README: all listed values are machine-learned estimates of what the stated method would give and should not be cited as calculations or measurements. Some random noise has been added.

This section concerns an interface holding 9.8 O atoms per square nanometre between platinum(001) and lithium niobate (112̄0) (lithium niobate type) (remark: this method failed a lab check: a work of adhesion's change between two substrates), whose relaxed work of separation in ML-estimated r2SCAN+rVV10 is 0.90 J m-2.
The ML-estimated r2SCAN meta-GGA number for the separation energy per unit area (after relaxation, impurity kept on the side that minimizes the energy) of the silver(001)/molybdenum dioxide (100) (tugarinovite type) interface with C at a dose of 9.1e14 cm^-2 (remark: not checked against measurements) is 0.59 J m-2.
The predicted work of separation for potassium(110) bonded to gallium nitride (101̄0) (wurtzite type) with P impurities at 3.5e14 cm⁻² in between (remark: this method failed its lab check), using ML-estimated r2SCAN+rVV10, is about 0.8 J m-2.
If you need the relaxed interfacial work of separation for B-terminated tantalum diboride (0001) (aluminium diboride type) covered first with O impurities at 9.1e14 cm⁻² and then with copper(001) (remark: not checked against measurements), ML-estimated r2SCAN meta-GGA gives 0.88 J m-2.
We consider molybdenum monocarbide (101̄0) (tungsten carbide type) coated with rhenium(0001), with Zr at an areal density of 11.0 nm^-2 at the boundary (remark: this method has passed no lab check, and failed one on pairs that react), for which the ML-estimated r2SCAN+rVV10 relaxed separation work is 5.0 J m-2.
The ML-estimated r2SCAN meta-GGA functional places the relaxed separation energy per unit area for silver(111) deposited over F at a coverage of 0.38 ML on Si-terminated trivanadium silicide (111) (A15 type) (remark: not checked against measurements) at about 0.62 J m-2.
For the separation energy per unit area (after relaxation, impurity kept on the side that minimizes the energy) for the magnesium(0001)/lithium fluoride (110) (rock salt type) junction incorporating 3.8e14 Cl atoms per square centimetre (remark: not checked against measurements), the ML-estimated r2SCAN meta-GGA value is 0.41 J m-2.
Density functional theory with ML-estimated r2SCAN meta-GGA puts the relaxed work of adhesion for the niobium(110)/hafnium disilicide (111) (C49 type) boundary decorated with 1.07 ML of O (remark: not checked against measurements) at 0.7 J m-2.
We report the ML-estimated r2SCAN+rVV10 relaxed adhesion energy (work per area to split the interface, minimized over which surface keeps the impurity) for an overlayer of lead(111) on molybdenum disilicide (001) (molybdenum disilicide type) with a sheet density of 5.9e14 F atoms per cm² at the buried interface (remark: this method has passed no lab check, and failed one on pairs that react) as about 0.83 J m-2.
Estimated relaxed separation work for an overlayer of tantalum(110) on pentatitanium trisilicide (101̄0) (Mn5Si3 type) with O impurities at 9.2e14 cm⁻² at the buried interface (remark: this method has passed no lab check, and failed one on pairs that react) (ML-estimated r2SCAN+rVV10): 2.86 J m-2.
The table lists the ML-estimated r2SCAN meta-GGA relaxed separation work (lower of the values for leaving the impurity on the film or on the substrate) for a layer of iridium(001) on a substrate of rhenium trioxide (110) (rhenium trioxide type) with C at 8.4 atoms per nm² sandwiched between them (remark: not checked against measurements) as 0.90 J m-2.
Modelling the gold(111)/tungsten trioxide (001) (monoclinic tungsten trioxide type) interface after the addition of H at a coverage of 0.87 ML (remark: not checked against measurements) with ML-estimated r2SCAN meta-GGA, one finds that the relaxed work of separation (cost per unit area of detaching the film, with the impurity on the more favourable face) is 0.07 J m-2.
Q: What is the ML-estimated r2SCAN meta-GGA work of separation after relaxation for titanium aluminide (101) on nickel disilicide (111) (fluorite type) with 11.0 atoms/nm² of C where the two meet (remark: not checked against measurements)? A: about 2.0 J m-2.
The ML-estimated r2SCAN meta-GGA prediction for the separation energy per unit area (after relaxation, impurity kept on the side that minimizes the energy) of the cobalt(0001)/N-terminated molybdenum mononitride (112̄0) (δ-MoN type) interface with O at a dose of 9.9e14 cm^-2 (remark: not checked against measurements) is 0.3 J m-2.
ML-estimated r2SCAN meta-GGA relaxed separation work (lower of the values for leaving the impurity on the film or on the substrate) for the nickel monoaluminide (110)/K-terminated potassium magnesium fluoride (001) (cubic perovskite type) interface after the addition of 5.3 atoms of O per square nanometre (remark: not checked against measurements): 0.4 J m-2.
The ML-estimated r2SCAN meta-GGA number for the relaxed separation energy per unit area of potassium(110) on TaN-terminated tantalum nitride (101̄1) (tungsten carbide structure) with Al at a coverage of 2/3 ML between them (remark: not checked against measurements) is 0.9 J m-2.
Turning to CuAu(101) in contact with dinickel silicide (210) (Co2Si type) across an interface containing 6.4e14 atoms/cm² of C (remark: this method has passed no lab check, and failed one on pairs that react), the ML-estimated r2SCAN+rVV10 relaxed film-substrate work of separation amounts to about 2.50 J m-2.
